Surrogate-model predictions

4H-carborundum, substitutional Mg on the Si site next to N at an interstitial site (Mg_Si–N_i) / surrogate DFT-HSE06 (remark: shallow levels aren't counted) / (-1/-2) thermodynamic transition level below the conduction band edge 0.71 eV
monoclinic hafnium dioxide (#14), substitutional Ti on the Hf site next to H at an interstitial site (Ti_Hf–H_i) / surrogate DFT-HSE06 / binding energy of the complex (energy released on pairing) for (Ti_Hf-H_i)^-2 formed from Ti_Hf^-1 + H_i^-1 -0.1 eV
α-quartz silicon dioxide, S_i diffusion, q = +1 / ML-DFT-HSE06 / migration barrier 0.73 eV
alpha-Al2O3 (R-3c), In on Al's site next to La on Al's site / surrogate DFT-HSE06 / binding energy of the complex (energy released on pairing) for (In_Al-La_Al)^0 formed from In_Al^0 + La_Al^0 0.12 eV
wurtzite gallium(III) nitride, substitutional As on the Ga site next to the N self-interstitial (As_Ga–N_i) / ML-DFT-HSE06 (remark: shallow levels aren't counted) / (+2/+1) thermodynamic transition level above the valence band edge 0.85 eV
baddeleyite (zirconium oxide), substitutional Li on the Zr site next to substitutional Si on the Zr site (LiZr–SiZr) / estimated DFT-HSE06 / binding energy of the complex (energy released on pairing) for (Li_Zr-Si_Zr)^0 formed from Li_Zr^0 + Si_Zr^0 1.12 eV
HfZrO4 (Pc), N on O's site next to Zn on Hf's site, an ordered alloy / surrogate DFT-HSE06 / binding energy of the complex (energy released on pairing) for (N_O-Zn_Hf)^+1 formed from N_O^+3 + Zn_Hf^-2 2.51 eV
diamond (carbon), Cr at an interstitial site next to Cu at an interstitial site (Cr_i–Cu_i) / ML-predicted DFT-HSE06 / binding energy of the complex (energy released on pairing) for (Cr_i-Cu_i)^0 formed from Cr_i^0 + Cu_i^0 2.96 eV
hafnium orthosilicate (#141), substitutional As on the Si site next to substitutional Ba on the Hf site (AsSi–BaHf) / surrogate DFT-HSE06 / binding energy of the complex (energy released on pairing) for (As_Si-Ba_Hf)^+1 formed from As_Si^+1 + Ba_Hf^0 0.28 eV
diamond cubic elemental silicon, Cl at an interstitial site next to F at an interstitial site (Cl_i–F_i) / ML-DFT-HSE06 (remark: shallow levels aren't counted) / (+2/0) thermodynamic transition level above the valence band edge 0.22 eV